Estimates, from a fitted model

For each compound: ML-estimated band gap [electronvolts]; ML-estimated thermal conductivity [W/(cm K)]; ML-estimated heat of formation [eV/atom]; ML-estimated volume per atom [Å³]; ML-estimated modulus of compression [GPa]
Eu0.06Ba0.94F2: 6.1, 0.032, -4.1, 19.80, 56
K2NiS2O8: 4.4, 0.025, -1.9, 13.85, 42.7
CsF7Sn2: 4.8, 0.011, -2.7, 17.62, 32.2
C2F12P2SeTe4: 3.1, 0.011, -1.6, 20.0, 11.2
DyTa0.2BSb1.8O8: 3.7, 0.035, -2.4, 12.27, 127
NNb2NdO5: 2.5, 0.022, -2.9, 12.55, 165
Sn0.85Ge0.15Se (Pnma, No. 62): 0.9, 0.008, -0.42, 26.4, 33.6
MnPdO2 (R-3m): 1.6, 0.49, -1.4, 11.77, 153
Li8.25Na2.75La12Fe3O28: 2.9, 0.019, -2.9, 12.54, 114
LiSe2Y: 2.9, 0.026, -1.9, 23.3, 42.3
BiLiSe4Zr: 0.8, 0.008, -1.1, 25.1, 38.8
HfNd2O5: 4.8, 0.031, -3.8, 15.07, 141
GaAg3Se3: 1.3, 0.0032, -0.34, 23.1, 41.8
K2LiSb (C2221): 1.3, 0.015, -0.55, 34.1, 16.6
DyPtSb: 0.19, 0.032, -1.3, 23.2, 118
Rb2SnBr2Cl4: 3.5, 0.0070, -1.6, 30.6, 12.5
Pb3Ag2Sn2Se8: 0.78, 0.0040, -0.40, 26.5, 36.6
Cs4CdS4HO0.4As0.1: 2.6, 0.0047, -1.1, 32.0, 17.1
AlP0.78Sb0.22: 1.9, 0.17, -0.65, 22.1, 82
H3N13Si9: 5.8, 0.27, -1.1, 10.50, 129
Rb1.8K0.2GeS3: 3.0, 0.0076, -1.1, 30.3, 18.6
Ca2F2O3Ti: 3.5, 0.030, -3.7, 12.90, 94
Bi2FeO6Zr: 1.6, 0.015, -2.0, 13.73, 98
Hf2K2O11S2: 5.9, 0.023, -2.6, 14.56, 57
Zr0.7Ta1.3N3.03O0.12: 1.7, 0.052, -1.4, 11.21, 262
F7Fe2Li: 3.5, 0.036, -2.7, 11.58, 52
Br4F63La20Mo12: 2.2, 0.017, -3.4, 16.20, 70
Cd3K2O4: 2.4, 0.034, -1.4, 17.06, 64
AgLuOSe: 2.1, 0.015, -2.0, 17.53, 86
Sr1.6Mg0.4ZnMoO6: 2.8, 0.024, -2.6, 12.09, 136
Li2S5O16: 7.8, 0.018, -1.6, 13.12, 19.5
GeS3Si: 2.7, 0.026, -0.60, 23.2, 20.0